Estimates, from a fitted model

Columns: ML-estimated volume per atom V₀ [Å³ per atom]; ML-estimated Debye temperature [K]; ML-estimated melting temperature T_m [kelvin]
Ca2NiMoO6, 11.4, 508, 1900
Sm2S2Te, 28, 226, 1900
Ba2CoBr6, 31, 158, 980
Ag3ClMoO4, 16.2, 172, 920
H2Br5, 26, 123, 230
LaPS4, 24, 269, 1300
RbTlC4N4, 22, 122, 360
GaSb0.96As0.04, 28, 273, 960
GeMo6S8, 18.0, 296, 1500
MgTiH12O6F6, 9.2, 395, 440
CsTi2Cu5BrO10, 14.4, 330, 1400
LiInAs2S0.05O6.95, 12.5, 405, 1400
RbY(WO4)2, 13.5, 315, 1600
LiMgCl3, 20, 323, 760
Au5BaO8F, 15.1, 217, 1200
Be3Al1.98Cr0.02Si6O18, 11.8, 807, 1900
NaH6FeO6P, 9.4, 453, 660
YbH2BrO5, 11.9, 299, 850
K6Rb6Mg2H22Pd3, 18.3, 267, 700
Na3PrSi2O7 (#62), 13.6, 463, 1500
PRe2O9, 14.7, 266, 790
AlSnPd (#216), 19.4, 297, 1300
Ti2As3Pd (#115), 16.7, 342, 1400
Cs6Mg3O10, 20, 223, 1100